{"formula": "TiSi2 (001) (C54 structure) with a Cu (001) overlayer", "xc": "ML-r²SCAN+rVV10", "remark": "this method failed a lab check", "separation work [J/m2]": 3.28}
{"formula": "(11-24)-oriented HfTiAl surface", "sg": "No. 194", "xc": "ML-PBEsol", "work function φ [eV]": 3.95}